# Approximate values from a learned model

When Fe on In's site in InAl2Sb3 (Cc) is calculated with ML-DD-RSH-CAM (remark: further charges may be stable), the transition level above valence band (0/-1) is 0.33 eV.

We ran ML-r2SCAN with HSE06 band edges on interstitial O in Ba3Nb2O8 (R-3m) (remark: further charges may be stable) and found that its transition level above valence band (0/-1) is 2.96 eV.

We ran ML-HSE06 on Ni vacancy in Ni2HgGeO4 (Pmn21) (remark: further charges may be stable) and found that its transition level above valence band (0/-1) is 0.63 eV.

We ran ML-r2SCAN with HSE06 band edges on Va_Na in orthorhombic KNaPtP2 (No. 63) (remark: further charges may be stable) and found that its transition level above valence band (0/-1) is 0.02 eV.

When C_Sb in hexagonal SrAgSb (No. 194) is calculated with ML-HSE06 (remark: further charges may be stable), the transition level above valence band (0/-1) is 0.00 eV.

We ran ML-r2SCAN with HSE06 band edges on Va_Si in tetragonal Ba3Al6Si7Sn2As20 (No. 121) (remark: further charges may be stable) and found that its transition level above valence band (0/-1) is 0.81 eV.

When Ra_As in monoclinic Zn2Si2SbAs3 (No. 5) is calculated with ML-r2SCAN with HSE06 band edges (remark: further charges may be stable), the transition level above valence band (0/-1) is 0.48 eV.

When Al_Si in tetragonal MgHgSi2P4 (No. 82) is calculated with ML-r2SCAN with HSE06 band edges (remark: further charges may be stable), the transition level above valence band (0/-1) is 0.10 eV.